Machine-learning estimates, not calculations

At the ML-predicted HSE06 level, substitutional Cl on the O sublattice next to Li replacing an Al atom in α-Al2O3 (R-3c) shows a complex binding energy for total charge +1 of 1.72 eV.
According to surrogate r2SCAN, the Na interstitial with charge +1 in ZrO2 (P21/c) (monoclinic) has an energy barrier for diffusion (excluding formation) of 2.32 eV.
According to surrogate HSE06, Cr at an interstitial site and the Zn_Zr substitutional defect side by side in HfZrO4 (Pc) (an ordered alloy) has an energy lowering upon pairing, Zn_Zr(-2) + Cr_i(-2) → Zn_Zr–Cr_i(-4) of 0.24 eV.
At the surrogate HSE06 level, a complex of phosphorus in place of one oxygen atom and interstitial sodium in anatase TiO2 shows a binding energy (positive if they attract) (P_O(+7) + Na_i(+1) → P_O–Na_i(+8)) of -0.48 eV.